Estimated by a model fitted to DFT

ML-estimated HSE06 hybrid DFT run on 4H-CSi, V_Si–P_Si complex (remark: shallow levels aren't counted) finished: transition level ε(2−/3−) measured from the VBM = 2.79 eV
ML-estimated HSE06 hybrid DFT run on monoclinic HfO2 in P21/c, Lu on Hf's site next to interstitial N (remark: shallow levels aren't counted) finished: transition level ε(1+/0) measured down from the CBM = 3.45 eV